Crystal  Method  Remark  Energy of formation ΔEf [eV/atom]
amorphous Co–Nb–W–Si (44 at.% Co, 32 at.% Nb, 17 at.% W and 7 at.% Si)  ML-r2SCAN  a learned potential made the glass  0.06
amorphous Si82Mo11Al7  ML-r2SCAN  a learned potential made the glass  0.21
amorphous Zn54Mg32Fe10Al4 oxide  ML-r2SCAN+rVV10  a learned potential made the glass  -2.08
amorphous Ni–W–Ga–B (44 at.% Ni, 34 at.% W, 4 at.% Ga and 18 at.% B)  ML-r2SCAN  a learned potential made the glass  0.05
amorphous In–Se–S (8 at.% In, 71 at.% Se and 21 at.% S)  ML-r2SCAN+rVV10  a learned potential made the glass  -0.01
amorphous PAlYOx (P:Al:Y = 51:26:23)  ML-r2SCAN+rVV10  a learned potential made the glass  -3.00
amorphous Nb-Sr-Ba-O-N (cation ratio Nb:Sr:Ba = 51:35:14, N/(N+O) = 0.34)  ML-r2SCAN+rVV10  a learned potential made the glass  -2.46
amorphous Si-Y-Ca-O-N (cation ratio Si:Y:Ca = 62:27:11, N/(N+O) = 0.77)  ML-r2SCAN+rVV10  a learned potential made the glass  -1.80